Neural-network predictions for known or invented materials (not simulated directly):

ML-HSE gives a N-on-O substitution in YOF (P2_1/c, monoclinic) (remark: further charges may be stable) a (0/-) acceptor level above the valence band of 2.55 eV.
ML-HSE predicts that F on Se's site in Mg2P2Se6 (R-3) (remark: further charges may be stable) has a (0/-) acceptor level above the valence band of 0.87 eV.